Neural-network predictions for possibly hypothetical materials

| Compound | Symmetry | Method | Result |
|---|---|---|---|
| PHF4 (tetrafluorophosphorane) | Fmm2, no. 42 | ML-r2SCAN+rVV10 | modulus of elasticity in tension 14.5 GPa |
| TmOBr | P4/nmm, no. 129 | ML-r2SCAN+rVV10 | first moment of the normalized phonon density of states 238 cm⁻¹ |
| Mg8Cu3GeRh8 | C2/c, no. 15 | ML-r²SCAN | ρ 7.37 g/cc |
| SrSb2Se4 | Cc | ML-r2SCAN+rVV10 shifted to the HSE06 gap | direct absorption onset at α = 1 μm⁻¹ 1.77 eV |